# Machine-learning estimates (not simulated directly)

[ML-r2SCAN with HSE06 band edges] Ba1 F6 Si1 (space group #166), O atom occupying a Si lattice site (OSi) (remark: further charges may be stable): transition level above valence band (+1/0) = 2.1 eV